Estimates, from a fitted model

For each compound: ML-estimated energy gap [electronvolts]; ML-estimated volume per atom [Å³]
Tl2In2SeO3 1.94 20.4
Rb2Si0.3Ge0.7S3 3.08 29.9
monoclinic Tl2In2SiO6 (Cc) 3.15 15.79
H1.96Al0.04 11.82 12.25
Rb2MgSi3Se8 2.90 28.6
PrAgSe2 1.58 25.2
Zn0.92Cd0.08S 3.44 20.2
AlZnGa3Te5Se4 1.51 28.1